Approximate values from a learned model for known or invented materials.

| Compound | Symmetry | System | Theory | Remark | Result |
|---|---|---|---|---|---|
| CuAlO2 | P63/mmc | interstitial H | ML-HSE06 | further charges may be stable | ε(-/0) − E_v 2.38 eV |
| tetragonal Ba2 Bi2 Co1 In2 Pd3(111) | P-4m2 | - | ML-r2SCAN | - | electron work function 3.45 eV |
| monoclinic Au2 P2 S11 Ti1 Zn3 | Cc | - | ML-r2SCAN | - | static dielectric constant ε_0 10.9 |
| NiCo2F6 | P42/mnm | at 300 K | ML-r²SCAN+U | - | lattice thermal conductivity κ_pure of isotopically pure material 10.7 W m⁻¹ K⁻¹ |
| amorphous Si0.81P0.16Y0.03O2.06 | - | - | ML-r²SCAN with HSE06's shift | a learned potential made the glass; this method failed a lab check | estimated band gap energy by the Tauc method 7.36 eV |
| monoclinic As1 Ge1 Na1 O5(20-1) | C2/c | from the bulk band edges | ML-HSE06 | - | ionization potential (IP) 8.36 eV |
| Ga0.3125In0.6875As/Al0.25Ga0.75As0.25Sb0.75 heterojunction, pseudomorphic on GaSb(001) | - | - | ML-HSE06 + spin-orbit coupling | this method failed a lab check | ΔE_v (first layer relative to the second layer) -0.30 eV |
| P4/mmm TiAlN2(001) [rock salt (100)] on Pnma GeSe(100) | - | - | ML-r²SCAN+rVV10 with HSE06 band edges | this method failed a lab check | φ_Bn 0.07 eV |
| amorphous hafnium silicon oxynitride (Si/(Hf+Si) = 0.34, N/(N+O) = 0.42) | - | - | ML-r²SCAN+rVV10 | a learned potential made the glass | tensile modulus 151 GPa |
| tetragonal Au2 Ba1 Sb2(112) | P4/mmm | - | ML-r2SCAN | - | electron work function 3.92 eV |
| trigonal Ba2 O4 Pd1 | P-31m | - | ML-HSE06 | - | electronic part of the relative permittivity (ε_el) 5.06 |
| ZnBe3Te4 | Pmn21 | - | ML-r²SCAN, averaged at 300 K, over all directions | - | average hole effective mass 0.48 m_0 |